amorphous Si<sub>12</sub>As<sub>17</sub>Te<sub>51</sub>Se<sub>20</sub> / ML-hybrid DFT (HSE06) (remark: a learned potential made the glass) / predicted bandgap without tail states 1.63 eV